The following values are all machine-learning estimates of the named functional's results, rather than calculations or measurements. Some random noise has been added.

ML-estimated r2SCAN | Ni2B on Ge(111) with an extra Au atom between lattice sites at the interface (remark: an idealized interface) | segregation energy per dopant atom | about -1.6 eV
Within the ML-estimated r2SCAN approximation, the energy of segregation (dopant at the optimal interface site minus dopant in the semiconductor) for the Cu/Ge(110) interface with the Mn_i defect (remark: an idealized interface) takes the value about -1.5 eV.
Density functional theory with ML-estimated r2SCAN puts the segregation energy (energy change on moving the dopant from inside the semiconductor to its most stable interface site) for a single B interstitial at the interface of Si(110) with an overlayer of Ta3Sn (remark: an idealized interface) at -4.1 eV.
Modelling Sb on a host lattice site at the interface between Sc0.9Si0.1O1.55 and Ge(001) (remark: an idealized interface; a learned potential made the glass) with ML-estimated r2SCAN, one finds that the solute segregation energy (energy with the dopant at its preferred interface site less that with it in the semiconductor) is -0.2 eV.
In ML-estimated r2SCAN, the dopant segregation energy (best interface site relative to the semiconductor interior, negative if the interface is preferred) associated with a single Cr interstitial at the Ti5Ge3 (Mn5Si3 type)/Ge(001) interface (remark: an idealized interface) is about -2.40 eV.
For the TiCu2Al (relaxed from COD 1541231)/Ge(111) heterointerface hosting As occupying one Ge site (remark: an idealized interface), the ML-estimated r2SCAN segregation energy is -1.3 eV.
The ML-estimated r2SCAN prediction for the interfacial dopant segregation energy of an interstitial N atom at the plane of contact between HfRh3 and Si(110) (remark: an idealized interface) is about -1.7 eV.
The short answer is that the ML-estimated r2SCAN segregation energy (negative when the best interface site is more stable than a site inside the semiconductor) for Sb on the Si sublattice at the buried interface of Ir2Si-covered Si(111) (remark: an idealized interface) is -1.1 eV.
For the dopant segregation energy (positive if the dopant prefers the semiconductor interior to every interface site) of Al substituting for Si at the junction of Ta3Sn (relaxed from COD 4123983) and Si(110) (remark: an idealized interface), ML-estimated r2SCAN yields about -1.77 eV.
ML-estimated r2SCAN puts the interfacial segregation energy (energy at the preferred interface site, taking the semiconductor interior as zero) for Nb3Ge on Si(001) with Cl at an interstitial site at the interface (remark: an idealized interface) at about -1.87 eV.
Going by ML-estimated r2SCAN, the solute segregation energy (energy with the dopant at its preferred interface site less that with it in the semiconductor) for an interface between Zr2Rh (relaxed from COD 1524522) and Ge(111) containing a single In atom replacing Ge (remark: an idealized interface) should be -0.7 eV.
We report the ML-estimated r2SCAN segregation energy (dopant energy at the best interface site minus that inside the semiconductor) for the Sb-on-Si substitution sitting between the OsO2 film and the SiGe(001) surface (remark: an idealized interface) as -0.7 eV.
In the case of a single Sb atom replacing Ge placed at the PdSi (MnP type)-on-Ge(111) interface (remark: an idealized interface), the interface segregation energy from ML-estimated r2SCAN is -1.32 eV.
If ML-estimated r2SCAN is used for substitutional Ga located at the Si(001)/Cr3Si boundary (remark: an idealized interface), the resulting bulk-to-interface transfer energy (dopant energy at the best interface site minus that in the semiconductor) is -1.21 eV.
For the segregation energy per dopant atom for the Bi_Si substitutional defect at an interface site in the Cu/SiGe(110) stack (remark: an idealized interface), the ML-estimated r2SCAN value is -1.5 eV.
At the ML-estimated r2SCAN level, the interfacial segregation energy (energy at the preferred interface site, taking the semiconductor interior as zero) for Si at a site normally held by Ge at the boundary between Ge(110) and a film of HfGe (remark: an idealized interface) is about -0.3 eV.
Entry for one Al atom in place of a host Si atom at an interface site in the Ti2Cu3/Si(001) stack (remark: an idealized interface): ML-estimated r2SCAN dopant segregation energy = about -1.35 eV.
We consider the Sc interstitial at an interface site in the Ta/Si(110) stack (remark: an idealized interface), for which the ML-estimated r2SCAN bulk-to-interface segregation energy is about -2.36 eV.
